Surrogate-model predictions

## Pca21 CoAsS(010) on F-43m LiZnP(110)
surrogate r2SCAN+rVV10 results
work of separation W_sep: 0.82 J/m2

## Pt2Si(112) covered by Ir2P(100)
surrogate r2SCAN+rVV10 results
work of separation W_sep: 3.91 J/m2